Compound, Symmetry, System, Theory, Remark, Defect formation energy with E_F halfway between the VBM and CBM [eV]
S₃TeZn₄, #31, "tellurium vacancy, in the growth environment that most promotes this defect", ML-r2SCAN+rVV10 with HSE06 band edges, further charges may be stable, 2.21